ML-r²SCAN+rVV10 with HSE06 band edges gives the Nd₂O₂Se(011̄1)/NiF₂(101) heterointerface (remark: 4f levels left out) a valence band step from NiF₂ to Nd₂O₂Se of 2.62 eV.
ML-r²SCAN+rVV10 with HSE06 band edges gives the Ge(110)/PbS(100) heterointerface a valence band step from PbS to Ge of 0.50 eV.